Formula & Space group & Case & Functional & Remark & Result \\
\hline
Ca2 Ge1 S4 Sn1 & No. 8 & - & ML-DFT-r2SCAN & - & clamped-ion dielectric permittivity ε(∞) 9.0 \\
a-(Ti$_{0.86}$Si$_{0.14}$)O$_2$ & - & - & ML-r²SCAN+rVV10 & a learned potential made the glass & gravimetric density 3.64 g cm⁻³ \\
O6 Sb3 Ti1 & No. 173 & - & ML-DFT-r2SCAN & - & shear modulus 16.5 GPa \\
O8 Ra1 V2 Zr1 & No. 164 & (01-11) surface plane & ML-DFT-r2SCAN & - & surface energy per unit area 0.55 J/m^2 \\
Ge(110) contacted by Er$_2$Pt & - & - & ML-r²SCAN with HSE06 band edges & this method failed a lab check; 4f levels left out & n-SBH 0.51 eV \\
Co1 Fe1 Ni1 & No. 62 & - & ML-r²SCAN+rVV10 & - & E$_{form}$ -0.06 eV/atom \\
β-Ga$_2$O$_3$(001) contacted by Mo$_3$Os & - & - & ML-r²SCAN with HSE06 band edges & this method failed a lab check & n-SBH 0.33 eV \\
O9 Sm4 Sr3 & No. 146 & - & ML-DFT-r2SCAN & - & B$_0$ 110 GPa \\
Mg1 Nb1 O6 Ta1 & No. 156 & - & ML-DFT-r2SCAN & without LO-TO splitting & highest Γ-point phonon frequency 874 1/cm \\
P4/mmm MnPt(110) on P-6m2 LiPd(10-10) & - & - & ML-r²SCAN+rVV10 & this method failed a lab check & work of separation W$_{sep}$ 3.40 J/m^2 \\
amorphous Ga$_{0.5}$B$_{0.5}$O$_{0.33}$N$_{0.78}$ on top of 4H-SiC & - & - & ML-r²SCAN with hybrid band edges & a learned potential made the glass; this method failed a lab check & conduction band step from 4H-SiC to Ga$_{0.5}$B$_{0.5}$O$_{0.33}$N$_{0.78}$ 0.45 eV \\
La2Mg4Mn6Cu3O22 & I-4m2 & (112) surface & ML-r²SCAN+U+rVV10 & - & IP 5.85 eV \\